{"compound": "AgMg2AlS4", "space_group": "I-42m, #121", "system": "beryllium-on-aluminum substitution (BeAl)", "method": "ML-r2SCAN+rVV10 with HSE06 band edges", "remark": "further charges may be stable", "acceptor ionization energy (−/0) [eV]": 0.99}
{"compound": "MgZn3Se4", "space_group": "P-43m, #215", "system": "nitrogen-on-selenium substitution (NSe)", "method": "ML-r2SCAN with HSE06 band edges", "remark": "further charges may be stable", "acceptor ionization energy (−/0) [eV]": 0.23}
{"compound": "Si2Se3S", "space_group": "Cm, #8", "system": "aluminum-on-silicon substitution (AlSi)", "method": "ML-hybrid DFT (HSE06)", "remark": "further charges may be stable", "acceptor ionization energy (−/0) [eV]": 0.68}
{"compound": "LiHgCdSiSe4", "space_group": "I-4, #82", "system": "vacancy on the lithium sublattice (VLi)", "method": "ML-DD-RSH-CAM", "remark": "further charges may be stable", "acceptor ionization energy (−/0) [eV]": 0.33}
{"compound": "chalcopyrite cadmium silicon phosphide", "system": "cadmium antisite on the phosphorus site (CdP)", "method": "ML-hybrid DFT (HSE06)", "remark": "further charges may be stable", "acceptor ionization energy (−/0) [eV]": 1.53}
{"compound": "NaZn2InTe4", "space_group": "I-42m, #121", "system": "tin-on-indium substitution (SnIn)", "method": "ML-hybrid DFT (HSE06)", "remark": "further charges may be stable", "acceptor ionization energy (−/0) [eV]": 1.52}
{"compound": "Ga4Al2O9", "space_group": "P-3c1, #165", "system": "nitrogen-on-oxygen substitution (NO)", "method": "ML-hybrid DFT (HSE06)", "remark": "further charges may be stable", "acceptor ionization energy (−/0) [eV]": 2.29}
{"compound": "TlSr2RuO6", "space_group": "C2/m, #12", "system": "vacancy on the oxygen sublattice (VO)", "method": "ML-DD-RSH-CAM", "remark": "further charges may be stable", "acceptor ionization energy (−/0) [eV]": 2.20}
{"compound": "Zn3BeTe4", "space_group": "I-42m", "system": "Fe on Zn's site", "method": "ML-hybrid DFT (HSE06)", "remark": "further charges may be stable", "acceptor ionization energy (−/0) [eV]": 1.69}
{"compound": "MgTeO4", "space_group": "Cmcm", "system": "Mg vacancy", "method": "ML-hybrid DFT (HSE06)", "remark": "further charges may be stable", "acceptor ionization energy (−/0) [eV]": 1.31}
{"compound": "double perovskite Sr2YSbO6", "system": "manganese-on-antimony substitution (MnSb)", "method": "ML-r2SCAN with HSE06 band edges", "remark": "further charges may be stable", "acceptor ionization energy (−/0) [eV]": 1.27}
{"compound": "CsCuTe", "space_group": "R-3, #148", "system": "lithium-on-tellurium substitution (LiTe)", "method": "ML-hybrid DFT (HSE06)", "remark": "further charges may be stable", "acceptor ionization energy (−/0) [eV]": 1.37}
{"compound": "Hf3Ti2Hg3GeO15", "space_group": "P-1, #2", "system": "mercury antisite on the hafnium site (HgHf)", "method": "ML-r2SCAN with HSE06 band edges", "remark": "further charges may be stable", "acceptor ionization energy (−/0) [eV]": 1.07}
{"compound": "CsZn2Si3GeP6", "space_group": "Ama2, #40", "system": "arsenic-on-cesium substitution (AsCs)", "method": "ML-DD-RSH-CAM", "remark": "further charges may be stable", "acceptor ionization energy (−/0) [eV]": 0.99}
{"compound": "SrLaAsSe", "space_group": "R3m, #160", "system": "arsenic antisite on the selenium site (AsSe)", "method": "ML-DD-RSH-CAM", "remark": "further charges may be stable", "acceptor ionization energy (−/0) [eV]": 0.09}
{"compound": "InN", "space_group": "P63mc", "system": "Ta on In's site", "method": "ML-PBE0", "remark": "further charges may be stable", "acceptor ionization energy (−/0) [eV]": 1.55}
{"compound": "C2H3AgN4", "space_group": "C2/c, #15", "system": "hydrogen antisite on the nitrogen site (HN)", "method": "ML-hybrid DFT (HSE06)", "remark": "further charges may be stable", "acceptor ionization energy (−/0) [eV]": 3.27}
{"compound": "Ba2B4Se13", "space_group": "P21/c, #14", "system": "chlorine-on-selenium substitution (ClSe)", "method": "ML-r2SCAN with HSE06 band edges", "remark": "further charges may be stable", "acceptor ionization energy (−/0) [eV]": 0.88}
{"compound": "RbNa2Cu3P2", "space_group": "Imma, #74", "system": "germanium-on-phosphorus substitution (GeP)", "method": "ML-hybrid DFT (HSE06)", "remark": "further charges may be stable", "acceptor ionization energy (−/0) [eV]": 0.49}
{"compound": "MgGaAlO4", "space_group": "Imma", "system": "interstitial O", "method": "ML-DD-RSH-CAM", "remark": "further charges may be stable", "acceptor ionization energy (−/0) [eV]": 5.31}
{"compound": "MgSnAsP", "space_group": "I212121, #24", "system": "oxygen-on-phosphorus substitution (OP)", "method": "ML-r2SCAN+rVV10 with HSE06 band edges", "remark": "further charges may be stable", "acceptor ionization energy (−/0) [eV]": 0.90}
{"compound": "GaAlSb2", "space_group": "R3m, #160", "system": "magnesium-on-aluminum substitution (MgAl)", "method": "ML-hybrid DFT (HSE06)", "remark": "further charges may be stable", "acceptor ionization energy (−/0) [eV]": 0.02}
{"compound": "Hf7WO16", "space_group": "P1", "system": "Ho on Hf's site", "method": "ML-r2SCAN with HSE06 band edges", "remark": "further charges may be stable; 4f levels left out", "acceptor ionization energy (−/0) [eV]": 0.75}
{"compound": "InSiP3", "space_group": "Pnma, #62", "system": "carbon-on-phosphorus substitution (CP)", "method": "ML-r2SCAN with HSE06 band edges", "remark": "further charges may be stable", "acceptor ionization energy (−/0) [eV]": 0.03}